Values estimated by a neural network for known or invented materials (not calculations)

Q: What does an ML model of a dielectric-dependent hybrid + spin-orbit coupling give for the CaSnO3/Ca0.5Ba0.5ZrO3 heterojunction, pseudomorphic on Sr0.5Pb0.5HfO3(001) (remark: this method failed a lab check)?
A: The VBO (CaSnO3 relative to Ba0.5Ca0.5ZrO3) is -0.18 eV.

Task: estimate the ML-DFT (r2SCAN) result for amorphous Y2O3-SiO2-Al2O3-La2O3 (30.7 mol% Y2O3, 7.1 mol% Al2O3 and 5 mol% La2O3, balance SiO2) (remark: a learned potential made the glass).
Answer: estimated bandgap with tail states 4.55 eV

Task: estimate the ML-r2SCAN with hybrid band edges result for the a-Mg0.6Sn0.4O1.4/4H-SiC insulator-semiconductor interface (remark: a learned potential made the glass; this method failed a lab check).
Answer: CBO (Mg0.6Sn0.4O1.4 relative to 4H-SiC) -1.26 eV

Task: estimate the ML-DFT (r2SCAN) result for NbPdAu (space group Imma).
Answer: ΔE_f -0.21 eV atom⁻¹